- Sc₈Ru₉WGa₃₆ (R-3m, No. 166): ML-r²SCAN states at Fermi level 0.306 per eV per atom
- LiCuSe (F-43m, No. 216), temperature: 300 K: ML-r²SCAN four phonon percent of heat carrying phonons scattering 26.9
- Ta₂NbPt (P4₂/mmc, No. 131): ML-r²SCAN elastic constant (C33) 442 GPa
- LaNiRhAl₂C (I-4m2, No. 119): ML-r²SCAN mean interband ε2 from 800 to 2500 nm 29.8
- Pd₅AuSi (P4/mmm, No. 123): ML-r²SCAN mean sound speed 2.38 km/s
- Y₆NiGe₂S₁₄ (C2/m, No. 12): ML-r²SCAN vibrational free energy (100 K) 35.8 meV/atom
- α-Cr₂O₃(01-12)/hexagonal AlN(11-20), lattice match 3: ML-r²SCAN+rVV10 shortest distance across 1.84 Å
- SiAg₃ (I4/mmm, No. 139): ML-r²SCAN interband ε2 (1.25 eV) 25.5